{"compound": "C₁₆H₁₂O₁₀", "space_group": "P-1", "system": "O monovacancy, in the growth that favours it most", "method": "ML-r²SCAN+rVV10 with HSE06 band edges", "remark": "further charges may be stable", "formation energy with Fermi level in mid gap [eV]": 1.15}
{"compound": "SrMoN3", "space_group": "P1", "system": "interstitial H, in the growth that favours it most", "method": "ML-r²SCAN with HSE06 band edges", "remark": "further charges may be stable", "formation energy with Fermi level in mid gap [eV]": 0.29}
{"compound": "Ag₂CdGeSe₄", "space_group": "I-42m", "system": "Cd monovacancy, in the growth that favours it most", "method": "ML-r²SCAN with HSE06 band edges", "remark": "further charges may be stable", "formation energy with Fermi level in mid gap [eV]": 1.03}
{"compound": "Mg₂Al₂Se₅", "space_group": "P-3m1", "system": "vanadium incorporated on the Mg sublattice, in the growth that favours it most", "method": "ML-r²SCAN+rVV10 with HSE06 band edges", "remark": "further charges may be stable", "formation energy with Fermi level in mid gap [eV]": 0.26}
{"compound": "Sr3AlP3", "space_group": "Cmce", "system": "S on P's site, in the growth that favours it most", "method": "ML-r²SCAN+rVV10 with HSE06 band edges", "remark": "further charges may be stable", "formation energy with Fermi level in mid gap [eV]": 0.28}
{"compound": "Zn₂BeTe₃", "space_group": "Cmc2₁", "system": "H interstitial defect, in the growth that favours it most", "method": "ML-r²SCAN+rVV10 with HSE06 band edges", "remark": "further charges may be stable", "formation energy with Fermi level in mid gap [eV]": 1.51}
{"compound": "P₃SbO₇", "space_group": "P-1", "system": "N incorporated on the Sb sublattice, in the growth that favours it most", "method": "ML-r²SCAN with HSE06 band edges", "remark": "further charges may be stable", "formation energy with Fermi level in mid gap [eV]": 2.72}
{"compound": "Rh2O3", "space_group": "Pbcn", "system": "F on O's site, in the growth that favours it most", "method": "ML-r²SCAN with HSE06 band edges", "remark": "further charges may be stable", "formation energy with Fermi level in mid gap [eV]": 1.12}